* tetragonal TbPO₄, Sr at the Tb position: ML-r²SCAN with HSE06 band edges (remark: further charges may be stable; 4f levels left out) (0/-1) level relative to the valence band maximum 1.1 eV
* orthorhombic C₂H₅N₃O in #29: ML-r²SCAN+rVV10 electron effective mass m* 5 mₑ
* trigonal Cs₂SeO₃ in #164: ML-DFT (r2SCAN) optical dielectric constant calculated with r2SCAN 2.7
* SmHf in Fm-3m, (331) surface: ML-DFT (r2SCAN) vacuum work function 3.1 eV
* Pt(111) on NbN(001) (rock salt structure): ML-r²SCAN+rVV10 (remark: this method failed a lab check) work of separation (WoS) 3.4 J/m²
* ditantalum boride contact to silicon(111): ML-r²SCAN with HSE06 band edges (remark: this method failed a lab check) electron barrier height 0.5 eV
* tetragonal ZnB₉N in #124: ML-r²SCAN, quasi-harmonic to first order direction-averaged linear expansion coefficient α_L(300 K) computed with the r2SCAN functional 5 ×10⁻⁶ K⁻¹
* 1L zirconium disulfide contacted by titanium diselenide: ML-r²SCAN+rVV10 with HSE06 band edges (remark: this method failed a lab check) electron barrier height 0.5 eV